A fitted model's guesses for known or invented materials (not first-principles results).

At the ML-HSE06+D3 level, C12H15N5O3 in P-1 shows a predicted band-gap energy of 3.83 eV.
At the ML-PBEsol+U level, Mg4Ti3O10 in C2 (remark: without LO-TO splitting) shows a maximum zone-center phonon frequency (no LO-TO splitting) of 730 cm-1.
At the ML-r²SCAN with HSE06's shift level, a-Ge0.61La0.24Si0.15O1.88 (remark: a learned potential made the glass; this method failed a lab check) shows a predicted Tauc optical gap of 5.11 eV.
According to an ML model of a dielectric-dependent hybrid + SOC, the KNbO3/PbTiO3 interface, strained to NdGaO3 (001) (remark: this method failed a lab check) has a conduction-band offset (PbTiO3 minus KNbO3) of 0.59 eV.
At the ML-r²SCAN+U level, rhombohedral Al2V3O12 in R-3, rhombohedral shows a CBM effective mass of 15.3 m_e.
At the ML-r²SCAN+rVV10 level, orthorhombic cadmium gold indium telluride (Cd2AuInTe4) in Pmn2_1, orthorhombic (temperature: 300) shows an average LTC at 300 K excluding isotope scattering, from r2SCAN Boltzmann transport calculations of 0.53 W/mK.
At the ML-DFT-r2SCAN level, orthorhombic Hf2Sc9Tc intermetallic in Pmm2, orthorhombic shows an electron-phonon resistivity at 300 K of 159 μΩ-cm.
According to ML-DFT-r2SCAN, the (10-1) surface of monoclinic vanadium gold carbide (V4Au2C3) in C2/m, monoclinic has a work function of 4.36 eV.
According to ML-r²SCAN+rVV10 with HSE06 band edges, Li substituting for Cd in trigonal ordered Mg0.5Cd0.5Se in P3m1, trigonal (in the growth regime where the defect forms most readily) (remark: further charges may be stable) has a defect formation energy E^f for a mid-gap Fermi level of 0.30 eV.
According to ML-r²SCAN with HSE06 band edges, VPd3 on Si(001), with segregated Li (remark: this method failed a lab check) has an n-SBH of 0.58 eV.
At the ML-DFT-HSE06 level, Mo substituting for As in rhombohedral InZnAsTe in R3m, rhombohedral (remark: further charges may be stable) shows a trap level Et − Ev (+/0) of 0.22 eV.
According to ML-DFT-r2SCAN, a neutral vacancy on the Se sublattice in rhombohedral rubidium samarium selenide (RbSmSe2) in R-3m, rhombohedral (Se-rich chemical potentials) has a ΔEf of 4.93 eV.
According to ML-DFT-HSE06, hexagonal AlIn2FeCoO7 in P6_3mc, hexagonal has a predicted band-gap energy of 2.40 eV.
According to ML-r²SCAN with HSE06 band edges, Cu vacancy in C13H8ClCuN5O in P21/m (remark: further charges may be stable) has a trap level Et − Ev (0/-) of 1.69 eV.
According to ML-DFT-r2SCAN, Ru2NbGe in I4/mmm has a plasma frequency ωp of 4.34 eV.
At the ML-r²SCAN+rVV10 level, the (100) surface of orthorhombic barium praseodymium sulfide (Ba2Pr2S5) in Cmce, orthorhombic (remark: 4f levels left out) shows an ionization energy of 4.68 eV.
At the ML-r²SCAN+rVV10 with HSE06 band edges level, BeF2 (10-10) on top of cubic HfO2 (111) shows a valence-band offset (BeF2 minus HfO2) of -3.42 eV.
According to ML-DFT-HSE06, tetragonal cesium selenide (Cs2Se) in P4_2/mnm, tetragonal has a predicted band-gap energy of 2.24 eV.
At the ML-HSE06 + SOC level, the MgSeTe (Te content 93.75%)/CdTe interface, strained to CdTe (001) (remark: this method failed a lab check) shows a valence-band offset (MgSe0.0625Te0.9375 minus CdTe) of -0.64 eV.
At the ML-r²SCAN+rVV10 level, In3Y2SbS6 in P1 shows a valence-band hole effective mass of 0.61 m_e.
According to ML-r²SCAN+rVV10, tetragonal CeNCl in P4/nmm, tetragonal has a predicted band-gap energy of 1.40 eV.
At the ML-HSE06 + SOC level, GaAs0.5625Sb0.4375/Hg0.3125Zn0.6875S0.6875Se0.3125 on GaAs(110) (remark: this method failed a lab check) shows a valence-band offset (GaAs0.5625Sb0.4375 minus Hg0.3125Zn0.6875S0.6875Se0.3125) of 1.51 eV.
At the ML-DFT-r2SCAN level, ScRu on InAlAs2(001) shows a specific interface energy γi of -0.43 J/m².
According to ML-DFT-r2SCAN, a-Si0.47Sr0.28Sc0.2Ti0.05OxNy (N/(N+O) = 0.14) (remark: a learned potential made the glass) has a predicted energy gap including band tails of 3.16 eV.